Machine-learning estimates, not calculations

Task: estimate the ML-predicted HSE06 result for the Be_Hf-H_i complex in monoclinic HfO2 (P21/c) (remark: shallow levels aren't counted).
Answer: transition level above valence band (+1/-1) 1.12 eV

Q: What does surrogate HSE06 give for the nearest-neighbour configuration of substitutional C on the O site and Ti at a site normally held by La in hexagonal La2O3?
A: The binding energy (positive if they attract) (between neutral defects) is 1.86 eV.

Q: What does estimated HSE06 give for the As_Ga-V_O pair in β-Ga2O3 (C2/m) (remark: shallow levels aren't counted)?
A: The charge transition level (+4/+2) below the conduction band minimum is 2.51 eV.

Task: estimate the surrogate HSE06 result for the Ti-on-Al substitution and Mn at an interstitial site side by side in 2H-AlN.
Answer: binding energy (positive if they attract) (Ti_Al(+1) + Mn_i(+2) → Ti_Al–Mn_i(+3)) -0.94 eV

Q: What does ML-estimated HSE06 give for O on C's site next to Se on Si's site in 3C-SiC (F-43m)?
A: The binding energy with the Fermi level at the valence band's top is -1.65 eV.

Task: estimate the ML-predicted HSE06 result for a single Ni interstitial in the first coordination shell of substitutional Se on the O site in α-Al2O3.
Answer: charge-conserving binding energy for Se_O(0) + Ni_i(0) → Se_O–Ni_i(0) 0.49 eV

Task: estimate the ML-predicted r2SCAN result for vacancy-assisted Fe on Si sites (with V_Si) in charge state +2 in silicon.
Answer: diffusion barrier 1.37 eV

Q: What does estimated HSE06 give for a single Be interstitial with substitutional La on the Zr site as its nearest neighbour in monoclinic ZrO2 (remark: shallow levels aren't counted)?
A: The thermodynamic charge transition level (+1/-1) from the valence band is 4.43 eV.

Q: What does ML-estimated HSE06 give for the Ti-on-Ga substitution with an extra Ni atom between lattice sites as its nearest neighbour in wurtzite GaN (P63mc)?
A: The complex binding energy with E_F at the conduction band's bottom is 0.44 eV.

Q: What does ML-HSE06 give for In on the Ga sublattice adjacent to the Ga interstitial in zinc-blende GaP (F-43m)?
A: The binding energy (positive if they attract) (Fermi level at mid-gap) is 0.11 eV.

Q: What does ML-predicted HSE06 give for the B-on-C substitution in the first coordination shell of an interstitial H atom in C (Fd-3m)?
A: The complex binding energy, B_C(-1) + H_i(0) → B_C–H_i(-1) is -0.21 eV.